Estimates, from a fitted model

For each compound: ML-estimated microhardness [gigapascals]; ML-estimated bulk modulus [GPa]
B2Ca [P63/mmc] 15.2, 118
Mg4SnS6 3.08, 57
NdNaAl4S8 3.24, 41.8
Ta0.2Nb0.8C 17.0, 307
Ru3Pt 3.04, 300
YbInSi 3.58, 62
Cs3Ge2P5S18 1.65, 15.7
Au0.9Ta0.1 2.14, 168
EuAl0.24B5.76 23.6, 139
DyAgS2 1.61, 63
Cr2P0.99As0.01 9.4, 151
PrFe3B 7.4, 122
Al2Ni 7.5, 122
Zr2PtIrIn2 [I-42d] 6.8, 158
Mn6Fe7 4.75, 127
Re2AlN 11.1, 294
MnCrCoNiRu 1.99, 174
Co0.84Cr1.16FeGe 6.5, 187
Zr3GeSi4 9.1, 132
CeAsSe3 1.93, 47.9
EuGdKTe3 1.22, 26.3
Ag1.99Cu0.01Zn0.9Fe0.1SnS4 2.11, 56
OSi2V2 10.4, 153
KSb(HO2)2 2.17, 49.4
Ti0.3V0.7C 35.1, 270
Lu3Ga5O12 14.7, 183
Nb5GeB2 17.4, 222
ScRh3S0.8C0.2 5.6, 192
BaFe2Si2 5.9, 71
DyHfTiNbV [Im-3m] 2.89, 88
DyNiGeS2 3.83, 84
Al4Li17 0.67, 20.2